Estimates for ideal, clean interfaces

## Pbcn Mo₂C(010) on Pm-3m NiAl(110)
ML-estimated r²SCAN+rVV10 results
ideal work of separation: 3.81 J/m²

## P4/mmm MnPd(001) on Fm-3m Ir(110)
ML-estimated r²SCAN+rVV10 results
ideal work of separation: 5.2 J/m²

## P63/mmc Co(0001) on Pnma CoB(210)
ML-estimated r²SCAN+rVV10 results
ideal work of separation: 4.27 J/m²

## Pnma Ru2Si(100) on Cmcm CaAg(001)
ML-estimated r²SCAN+rVV10 results
ideal work of separation: 2.77 J/m²

## Fd-3m Si(111) on F-43m GaP(111)A
ML-estimated r²SCAN+rVV10 results
ideal work of separation: 1.98 J/m²

## Mo(110)/NaF(001)
ML-estimated r²SCAN+rVV10 results
remark: this method failed a lab check: a work of adhesion's change between two substrates
ideal work of separation: 0.36 J/m²

## Pnnm NiSb2(010) on P63/mmc Sc2O2S(0001)
ML-estimated r²SCAN+rVV10 results
remark: this method failed a lab check: work of separation
ideal work of separation: 0.33 J/m²

## P6₃/mmc Ti₂GaC(0001) on Cmcm Fe₃Al₂Si₄(001)
ML-estimated r²SCAN+rVV10 results
ideal work of separation: 4.34 J/m²